ML-r2SCAN with spin–orbit coupling gives Sr₆Mn₂Zn₃Sb₆O₂₀ (space group #100) a linear spin-splitting coefficient of the conduction band of 0.0917 eV Å.
ML-r2SCAN with spin–orbit coupling gives C₁₂H₁₅ClN₂O₂S (space group #2) a linear spin-splitting coefficient of the conduction band of 0.0000 eV Å.